# Machine-learning estimates for real and hypothetical materials (not simulated directly)

Task: estimate the ML-r2SCAN result for monoclinic Li13Mn in #12.
Answer: DOS at the Fermi level 0.416 per eV per atom

Task: estimate the ML-r2SCAN result for orthorhombic Ti2NbFe21MoPt9 in #47.
Answer: DOS at the Fermi level 0.584 per eV per atom

Task: estimate the ML-r2SCAN result for orthorhombic SrYPdIn in #38.
Answer: DOS at the Fermi level 0.74 per eV per atom

Task: estimate the ML-r2SCAN result for SrBaGa4 in Immm.
Answer: DOS at the Fermi level 0.471 per eV per atom

Task: estimate the ML-r2SCAN result for monoclinic Sc2Si in #10.
Answer: DOS at the Fermi level 0.522 per eV per atom

Q: What does ML-r2SCAN give for tetragonal Sc6RuAs2 in #100?
A: The DOS at the Fermi level is 0.602 per eV per atom.

Task: estimate the ML-r2SCAN result for tetragonal TiPd9Hg2 in #123.
Answer: DOS at the Fermi level 0.80 per eV per atom

Task: estimate the ML-r²SCAN+rVV10 result for orthorhombic La3AsS2 in #71.
Answer: DOS at the Fermi level 0.432 per eV per atom

Task: estimate the ML-r2SCAN result for tetragonal AlPt7 in #139.
Answer: DOS at the Fermi level 1.08 per eV per atom

Task: estimate the ML-r2SCAN result for tetragonal Mg3Ti3Zn4Ga3Rh in #87.
Answer: DOS at the Fermi level 0.382 per eV per atom

Q: What does ML-r2SCAN give for Mg2AgAl in Fm-3m?
A: The DOS at the Fermi level is 0.291 per eV per atom.

Q: What does ML-r2SCAN give for orthorhombic Sc6Ni2Au in #71?
A: The DOS at the Fermi level is 0.99 per eV per atom.

Task: estimate the ML-r2SCAN result for hexagonal Sc2Os3Al in #194.
Answer: DOS at the Fermi level 0.710 per eV per atom

Q: What does ML-r²SCAN+rVV10 give for monoclinic Ba6Sb2PS in #14?
A: The DOS at the Fermi level is 0.369 per eV per atom.

Task: estimate the ML-r2SCAN result for orthorhombic La3Eu2YIn4Bi8 in #62.
Answer: DOS at the Fermi level 0.321 per eV per atom

Task: estimate the ML-r2SCAN result for triclinic Sr6Al2Zn7Cu4 in #1.
Answer: DOS at the Fermi level 0.519 per eV per atom

Task: estimate the ML-r2SCAN result for Ba6Os2ON6 in R-3.
Answer: DOS at the Fermi level 0.315 per eV per atom

Task: estimate the ML-r2SCAN result for rhombohedral Nb3Cr8Pt in #155.
Answer: DOS at the Fermi level 0.84 per eV per atom

Q: What does ML-r2SCAN give for CaNbGa in P4/nmm?
A: The DOS at the Fermi level is 0.568 per eV per atom.

Q: What does ML-r2SCAN give for trigonal Na3Os5Pb2 in #156?
A: The DOS at the Fermi level is 0.475 per eV per atom.

Task: estimate the ML-r2SCAN result for monoclinic Cu5V2 in #12.
Answer: DOS at the Fermi level 0.461 per eV per atom

Q: What does ML-r²SCAN+rVV10 give for monoclinic Eu3Hg5SeO3 in #7?
A: The DOS at the Fermi level is 0.373 per eV per atom.

Task: estimate the ML-r2SCAN result for tetragonal Pd7BaGe2 in #139.
Answer: DOS at the Fermi level 0.332 per eV per atom

Task: estimate the ML-r²SCAN+rVV10 result for orthorhombic Sr2Ca4Sb3F2 in #44.
Answer: DOS at the Fermi level 0.360 per eV per atom

Q: What does ML-r2SCAN give for monoclinic RhGe2S4 in #12?
A: The DOS at the Fermi level is 0.284 per eV per atom.

Task: estimate the ML-r2SCAN result for CrTaNiRu in Pmmm.
Answer: DOS at the Fermi level 0.443 per eV per atom

Q: What does ML-r2SCAN give for Fe10Si4NiPd in Pmmm?
A: The DOS at the Fermi level is 0.577 per eV per atom.

Task: estimate the ML-r2SCAN result for orthorhombic MgCu4Zn8 in #25.
Answer: DOS at the Fermi level 0.249 per eV per atom

Q: What does ML-r2SCAN give for orthorhombic NbSb2Pd3Pt10 in #69?
A: The DOS at the Fermi level is 0.650 per eV per atom.

Q: What does ML-r2SCAN give for tetragonal SrY2LiO in #123?
A: The DOS at the Fermi level is 0.657 per eV per atom.

Task: estimate the ML-r2SCAN result for tetragonal Ta2CrTi5B2 in #127.
Answer: DOS at the Fermi level 0.709 per eV per atom

Q: What does ML-r2SCAN give for ScZr3 in I4/mmm?
A: The DOS at the Fermi level is 1.23 per eV per atom.